Estimates, from a fitted model

# ML-estimated atomic volume Ω [Å³]; ML-estimated Debye characteristic temperature [kelvin]; ML-estimated heat of formation [eV/atom]; ML-estimated thermal conductivity λ [W/(cm K)]
RbCeP2S6, 25.2 216 -1.23 0.0095
dysprosium iron cobalt germanide (Dy3Fe3CoGe2), 17.63 307 -0.51 0.0206
RbYb2F7, 15.18 295 -4.00 0.0199
europium calcium oxide (Eu0.89Ca0.11O) (Fm-3m), 16.96 349 -3.17 0.0204
P63/mmc PrSr3P3, 27.7 283 -1.39 0.0132
Fe2H3KMo2Se10, 22.8 171 -0.43 0.0133
LiSi4Ni, 14.04 564 -0.26 0.278
rubidium gadolinium vanadium oxide (Rb3GdV2O8), 17.72 287 -2.71 0.0175